- La4N2Se2S (C2/m): ML-r2SCAN shifted to the HSE06 gap energy at which direct absorption first reaches 10 per micrometre 3.11 eV
- SbAsS3 (P21/m): ML-r2SCAN+rVV10 shifted to the HSE06 gap energy at which direct absorption first reaches 10 per micrometre 2.00 eV
- NaGdSe2 (R-3m): ML-r2SCAN+rVV10 shifted to the HSE06 gap energy at which direct absorption first reaches 10 per micrometre 3.38 eV
- RbGdMnSe3 (Cmcm): ML-r2SCAN+rVV10 shifted to the HSE06 gap energy at which direct absorption first reaches 10 per micrometre 3.35 eV
- Hg13Gd6Cl43 (R3): ML-r2SCAN shifted to the HSE06 gap energy at which direct absorption first reaches 10 per micrometre 2.36 eV
- RbSnSbSe3 (P3m1): ML-r2SCAN+rVV10 shifted to the HSE06 gap energy at which direct absorption first reaches 10 per micrometre 1.81 eV
- Na2CeHgSe4 (P2/m): ML-r2SCAN+rVV10 shifted to the HSE06 gap energy at which direct absorption first reaches 10 per micrometre 2.03 eV
- Sr3MnNb2O9 (P-3m1): ML-r2SCAN+U shifted to the HSE06 gap energy at which direct absorption first reaches 10 per micrometre 3.61 eV
- KCu7CdO2(SO3)2Cl9 (C2/m): ML-r2SCAN shifted to the HSE06 gap energy at which direct absorption first reaches 10 per micrometre 3.27 eV
- Zr2ON2 (P1): ML-r2SCAN shifted to the HSE06 gap energy at which direct absorption first reaches 10 per micrometre 3.54 eV
- Tl2GdI5 (I4mm): ML-r2SCAN+U+rVV10 shifted to the HSE06 gap energy at which direct absorption first reaches 10 per micrometre 4.11 eV
- NiP2O6 (C2/c): ML-r2SCAN shifted to the HSE06 gap energy at which direct absorption first reaches 10 per micrometre 6.93 eV
- CuCrSnS4 (P2/m): ML-r2SCAN shifted to the HSE06 gap energy at which direct absorption first reaches 10 per micrometre 1.90 eV
- Rb6Ti3Mn2S15F15 (P-1): ML-r2SCAN+U+rVV10 shifted to the HSE06 gap energy at which direct absorption first reaches 10 per micrometre 3.17 eV
- K6Ge2O7 (P21/c): ML-r2SCAN shifted to the HSE06 gap energy at which direct absorption first reaches 10 per micrometre 6.03 eV
- Mg3MnTe4 (Pmn21): ML-r2SCAN shifted to the HSE06 gap+SOC energy at which direct absorption first reaches 10 per micrometre 3.70 eV
- Ra3As2O8 (P-3m1): ML-r2SCAN+rVV10 shifted to the HSE06 gap energy at which direct absorption first reaches 10 per micrometre 6.81 eV
- Fe2Ge2O7 (P-1): ML-r2SCAN+U shifted to the HSE06 gap energy at which direct absorption first reaches 10 per micrometre 4.13 eV
- CaLaAgTe2Se (Cmcm): ML-r2SCAN+rVV10 shifted to the HSE06 gap energy at which direct absorption first reaches 10 per micrometre 2.73 eV
- Pb3GdIrO6 (R-3c): ML-r2SCAN shifted to the HSE06 gap energy at which direct absorption first reaches 10 per micrometre 2.57 eV
- Ra3SnS4 (P-1): ML-r2SCAN+rVV10 shifted to the HSE06 gap energy at which direct absorption first reaches 10 per micrometre 2.92 eV
- SO3 (P21/c): ML-r2SCAN shifted to the HSE06 gap energy at which direct absorption first reaches 10 per micrometre 8.64 eV
- KDySe2 (R-3m): ML-r2SCAN shifted to the HSE06 gap energy at which direct absorption first reaches 10 per micrometre 3.61 eV
- Ba15Ta8MnN24 (Pnn2): ML-r2SCAN shifted to the HSE06 gap energy at which direct absorption first reaches 10 per micrometre 3.53 eV
- Mg6Hg3Te6Se4 (P21): ML-r2SCAN+rVV10 shifted to the HSE06 gap energy at which direct absorption first reaches 10 per micrometre 2.68 eV
- K4Na14Ba9O18 (P4mm): ML-r2SCAN+rVV10 shifted to the HSE06 gap energy at which direct absorption first reaches 10 per micrometre 4.67 eV
- Li2PdCl6 (P-31m): ML-r2SCAN+rVV10 shifted to the HSE06 gap energy at which direct absorption first reaches 10 per micrometre 2.95 eV
- C4H3P3O (Pna21): ML-r2SCAN+rVV10 shifted to the HSE06 gap energy at which direct absorption first reaches 10 per micrometre 4.43 eV
- Rb3SbTe4 (Pnma): ML-r2SCAN+rVV10 shifted to the HSE06 gap energy at which direct absorption first reaches 10 per micrometre 2.13 eV
- Na6Ta2Se7S (R3c): ML-r2SCAN+rVV10 shifted to the HSE06 gap energy at which direct absorption first reaches 10 per micrometre 3.54 eV
- SnB4S7 (Pmn21): ML-r2SCAN+rVV10 shifted to the HSE06 gap energy at which direct absorption first reaches 10 per micrometre 3.65 eV
- BaIr2O4 (Fd-3m): ML-r2SCAN shifted to the HSE06 gap energy at which direct absorption first reaches 10 per micrometre 3.62 eV